ML-r2SCAN+rVV10 gives Cu2CdBiTe2Se2 in Fd-3 a bulk modulus of 54 GPa. ML-r²SCAN predicts that fluorite NpO2 has a frequency of the highest phonon mode of 571 cm-1. ML-r²SCAN predicts that Zr3Pt4Sn4 in Immm has an atomisation energy per atom including spin-orbit effects of 5.19 eV atom⁻¹. ML-r2SCAN+rVV10 predicts that Tl4HgF6 in P4/mnc has a centroid of the phonon DOS of 133 cm-1.